Estimates, from a fitted model

# ML-estimated bulk modulus [GPa]; ML-estimated Young's modulus [GPa]; ML-estimated thermal conductivity [W/(m K)]; ML-estimated Debye temperature [K]
Rh6Sn5 is 152 170 11 302
CeAgIn is 63 72 4.8 192
RbAl(SiO3)2 is 55 98 2.8 496
Li8Ni2Ge3 is 48.4 70 17 371
CdSb2 (P21/c, #14) is 35.4 43.2 2.1 178
Yb2Ce2V2SeO10 is 132 135 1.9 371
Ge4O9 is 143 218 46 598
Y3N2 (Pnma, #62) is 118 144 22 408
LaMn0.46Ga0.54O3 is 162 169 3.0 426
CaTlSi4N7 is 169 263 5.9 640
Pr2Ni7Sb4 is 116 134 12 296
RhSe7 is 24.8 40.6 1.8 188
CeNb3O9 is 146 181 1.9 475
Re2O is 340 377 29 408
Co2Mo3C0.15Pt0.85 is 290 305 10 400
Ni2Si0.9Ge0.1O4 is 199 229 6.6 660